A fitted model's guesses for possibly hypothetical materials (not calculations):

At the ML-r²SCAN level, Ca3Cu2As3 (Cmcm, No. 63) shows an interband imaginary permittivity ε″ at 1 eV of 5.10. At the ML-r²SCAN level, ErNb6Al5 (R-3m) shows an interband imaginary permittivity ε″ at 1 eV of 44.2. According to ML-r²SCAN, ordered CoGe0.25Si1.75 (P-43m, No. 215) has an interband imaginary permittivity ε″ at 1 eV of 19.8. At the ML-r²SCAN level, ScNi2Si (Cmcm, No. 63) shows an interband imaginary permittivity ε″ at 1 eV of 25.5. At the ML-r²SCAN level, Cu2PtSe4 (Pnnm, No. 58) shows an interband imaginary permittivity ε″ at 1 eV of 20.0. At the ML-r²SCAN level, Hf4Mn18V18Si3Ni (P1, No. 1) shows an interband imaginary permittivity ε″ at 1 eV of 40.7. According to ML-r2SCAN+rVV10, La7As2PbI3F3 (P-6m2, No. 187) has an interband imaginary permittivity ε″ at 1 eV of 9.1. At the ML-r²SCAN level, zirconium monoboride (I41/amd, No. 141) shows an interband imaginary permittivity ε″ at 1 eV of 22.1. At the ML-r²SCAN level, AgInSn (Cm, No. 8) shows an interband imaginary permittivity ε″ at 1 eV of 66. At the ML-r²SCAN level, V2Pd9Ag (P4/mmm, No. 123) shows an interband imaginary permittivity ε″ at 1 eV of 55.3. According to ML-r²SCAN, Au3Pd5 (P4/mmm, No. 123) has an interband imaginary permittivity ε″ at 1 eV of 33.5. According to ML-r²SCAN, ZrCuRhGa (F-43m, No. 216) has an interband imaginary permittivity ε″ at 1 eV of 19.7.